Estimates, from a fitted model

The room-temperature ML-estimated second-order elastic constant C44 in Ba₂MnO₄ is 38.3 gigapascals.
The room-temperature ML-estimated second-order elastic constant C44 in Rb₄SiH₈ is 2.51 gigapascals.
The room-temperature ML-estimated second-order elastic constant C44 in GdMn₂Ga₀.₀₁SiGe₀.₉₉ is 69 gigapascals.